Values estimated by a neural network for known or invented materials (not simulated directly):

ML-r2SCAN meta-GGA predicts that Ni7Ge2 (space group Im-3m) has a bulk modulus of 214 GPa.

ML-r2SCAN meta-GGA predicts that monoclinic Zr3Sm2K2CO12 (space group P2_1/c, no. 14) has a bulk modulus of 105 GPa.

ML-r2SCAN+rVV10 predicts that tetragonal ErCa3CsTe4Se (space group I4mm, no. 107) has a bulk modulus of 35 GPa.

ML-r2SCAN+U predicts that triclinic Ti2MnBa3O9 (space group P1, no. 1) has a bulk modulus of 142 GPa.

ML-r2SCAN+rVV10 predicts that trigonal W18Se35S (space group P3m1, no. 156) has a bulk modulus of 52 GPa.

ML-r2SCAN meta-GGA predicts that rhombohedral Sc5Ag3O8 (space group R-3m, no. 166) has a bulk modulus of 143 GPa.

ML-r2SCAN meta-GGA gives trigonal Mn2Si3 (space group P-3m1, no. 164) a bulk modulus of 154 GPa.

ML-r2SCAN meta-GGA gives trigonal Ni6BaB4 (space group P-3m1, no. 164) a bulk modulus of 143 GPa.

ML-r2SCAN meta-GGA gives Al2Ga3PPt3 (space group F-43m) a bulk modulus of 139 GPa.

ML-r2SCAN meta-GGA predicts that trigonal La2CaSe (space group P-3m1, no. 164) has a bulk modulus of 32 GPa.

ML-r2SCAN meta-GGA predicts that tetragonal AlLi2Ge4BAs8 (space group I-4, no. 82) has a bulk modulus of 62 GPa.

ML-r2SCAN meta-GGA gives tetragonal AuCoGa4Al (space group P4/mmm, no. 123) a bulk modulus of 105 GPa.